{"formula": "cesium fluorosulfate (CsSO3F)", "sg": "Pnma, #62", "xc": "ML-r²SCAN", "cohesive energy with spin-orbit coupling [eV/atom]": 4.19}
{"formula": "Al8Sc3Ca", "sg": "P3m1, #156", "xc": "ML-r²SCAN", "interband ε2 (2 eV)": 25.2}